Compound, Symmetry, System, Method, Result
Pd15CuBeBi7, P6422, -, ML-DFT (r2SCAN), G-modulus 23 GPa
cubic chromium, "Im-3m, #229", Zn at infinite dilution, ML-DFT (r2SCAN), heat of solution with respect to the pure elemental solute 0.5 eV